Approximate values from a learned model for known or invented materials.

With ML-HSE06 with spin–orbit coupling, we obtain for the In₀.₅Al₀.₁₈₇₅Ga₀.₃₁₂₅P/AlSb heterojunction, coherently strained to (001)-oriented In₀.₇₅Al₀.₂₅As an estimated band gap Eg of AlSb of 1.24 eV.

Calculations on the InP₀.₈₁₂₅As₀.₁₈₇₅/Cd₀.₃₇₅Hg₀.₆₂₅S heterojunction, coherently strained to (001)-oriented InP with ML-HSE06 with spin–orbit coupling yield an estimated band gap Eg of Hg₀.₆₂₅Cd₀.₃₇₅S of 0.91 eV.

Calculations on Hg0.1875Cd0.8125Se/In0.5Ga0.5As0.25Sb0.75 on InAs(001) with ML-HSE06 with spin–orbit coupling yield an estimated band gap Eg of In₀.₅Ga₀.₅As₀.₂₅Sb₀.₇₅ of 0.255 eV.

Calculations on In0.5Ga0.5As0.9375Sb0.0625/InAs on InP(001) with ML-HSE06 with spin–orbit coupling yield an estimated band gap Eg of InAs of 0.334 eV.

Calculations on the Zn₀.₄₃₇₅Mg₀.₅₆₂₅Se₀.₄₃₇₅Te₀.₅₆₂₅/Cd₀.₉₃₇₅Hg₀.₀₆₂₅Se heterojunction, coherently strained to (001)-oriented GaSb with ML-HSE06 with spin–orbit coupling yield an estimated band gap Eg of Hg₀.₀₆₂₅Cd₀.₉₃₇₅Se of 1.24 eV.

Calculations on the GaAs/Al₀.₂₅Ga₀.₇₅As₀.₆₂₅Sb₀.₃₇₅ heterojunction, coherently strained to (001)-oriented InP with ML-HSE06 with spin–orbit coupling yield an estimated band gap Eg of Al₀.₂₅Ga₀.₇₅As₀.₆₂₅Sb₀.₃₇₅ of 1.00 eV.

Calculations on In0.1875Al0.6875Ga0.125As0.375P0.625/In0.125Ga0.875As0.375Sb0.625 on GaAs(001) with ML-HSE06 with spin–orbit coupling yield an estimated band gap Eg of In₀.₁₂₅Ga₀.₈₇₅As₀.₃₇₅Sb₀.₆₂₅ of 0.564 eV.

Calculations on the AlSb₀.₁₂₅As₀.₈₇₅/GaAs₀.₁₈₇₅P₀.₅Sb₀.₃₁₂₅ heterojunction, coherently strained to (001)-oriented GaAs with ML-HSE06 with spin–orbit coupling yield an estimated band gap Eg of GaAs₀.₁₈₇₅P₀.₅Sb₀.₃₁₂₅ of 1.42 eV.

With ML-HSE06 with spin–orbit coupling, we obtain for the Sn₀.₁₂₅Si₀.₈₇₅/GaAs heterojunction, coherently strained to (001)-oriented GaAs an estimated band gap Eg of GaAs of 1.26 eV.

Calculations on the In₀.₉₃₇₅Al₀.₀₆₂₅As₀.₁₈₇₅P₀.₈₁₂₅/Ga₀.₅In₀.₅As heterojunction, coherently strained to (110)-oriented InP with ML-HSE06 with spin–orbit coupling yield an estimated band gap Eg of In₀.₅Ga₀.₅As of 0.638 eV.

With ML-HSE06 with spin–orbit coupling, we obtain for the In₀.₁₈₇₅Ga₀.₈₁₂₅As₀.₆₈₇₅Sb₀.₃₁₂₅/InSb₀.₁₈₇₅As₀.₈₁₂₅ heterojunction, coherently strained to (001)-oriented InP an estimated band gap Eg of InAs₀.₈₁₂₅Sb₀.₁₈₇₅ of 0.137 eV.

With ML-HSE06 with spin–orbit coupling, we obtain for the In₀.₅₆₂₅Ga₀.₄₃₇₅As₀.₅P₀.₅/GaSb₀.₁₂₅As₀.₈₇₅ heterojunction, coherently strained to (001)-oriented GaAs an estimated band gap Eg of GaAs₀.₈₇₅Sb₀.₁₂₅ of 1.04 eV.

Calculations on the InP/Al₀.₅₆₂₅In₀.₄₃₇₅As heterojunction, coherently strained to (001)-oriented In₀.₈₇₅Ga₀.₁₂₅As with ML-HSE06 with spin–orbit coupling yield an estimated band gap Eg of In₀.₄₃₇₅Al₀.₅₆₂₅As of 1.21 eV.

With ML-HSE06 with spin–orbit coupling, we obtain for the Al₀.₈₇₅In₀.₁₂₅N/Ga₀.₅₆₂₅Al₀.₄₃₇₅N heterojunction, coherently strained to (0001)-oriented GaN an estimated band gap Eg of Al₀.₄₃₇₅Ga₀.₅₆₂₅N of 4.03 eV.

Calculations on the In₀.₁₈₇₅Al₀.₇₅Ga₀.₀₆₂₅As/AlP heterojunction, coherently strained to (001)-oriented GaAs with ML-HSE06 with spin–orbit coupling yield an estimated band gap Eg of AlP of 1.88 eV.

Calculations on the GaSb₀.₇₅As₀.₂₅/In₀.₃₁₂₅Al₀.₆₈₇₅As₀.₇₅Sb₀.₂₅ heterojunction, coherently strained to (110)-oriented In₀.₉₃₇₅Ga₀.₀₆₂₅As with ML-HSE06 with spin–orbit coupling yield an estimated band gap Eg of In₀.₃₁₂₅Al₀.₆₈₇₅As₀.₇₅Sb₀.₂₅ of 1.12 eV.